Neural-network predictions for possibly hypothetical materials (not calculations):

Calculations on AgTi$_2$Ce in Fm$\bar{3}$m, cubic with ML-r²SCAN yield a bulk over shear modulus of 2.54.